Within ML-HSE06 hybrid DFT, Cl3 Cu1 H4 I2 Yb1 [P1] is found to have a predicted VBM–CBM gap of 2.12 eV.